orthorhombic SrPtZn (space group Cmcm), (110) surface
functional: an ML model of the study of adsorption in HSE06+D4 (starting from r²SCAN+rVV10's structures)
adsorption energy of CO by HSE06+D4: -1.2 eV

amorphous Lu36Ti33Al16Hf15 oxide
functional: ML-r²SCAN+rVV10
remark: a learned potential made the glass
formation energy: -3.6 eV/atom

Ga₀.₅In₀.₅P/Ga₀.₅₆₂₅Al₀.₄₃₇₅As heterostructure, coherently strained to (110)-oriented Ge
functional: ML-HSE06 + SOC
remark: this method failed a lab check
electron barrier from the first layer into the second: 0.2 eV

triclinic Li₈Ho₃Al₈Co (space group P1), (011) surface
functional: ML-r²SCAN
work function: 3.2 eV

o-hafnium oxide (space group Pca2₁), missing hafnium atom (VHf)
functional: ML-HSE
remark: further charges may be stable
transition level above valence band (0/-1): 1.5 eV

tetragonal Ir₂TaIn (space group P4/mmm)
functional: ML-r²SCAN
estimated band gap: 0.0 eV

amorphous SiAlOxNy (Si:Al = 86:14, O:N = 80:20)
functional: ML-r²SCAN with HSE06's shift
remark: a learned potential made the glass; this method failed a lab check
estimated Tauc gap: 5.9 eV

Be8Ti7IrN16 (space group P1)
functional: ML-r²SCANh
formation energy: -1.3 eV/atom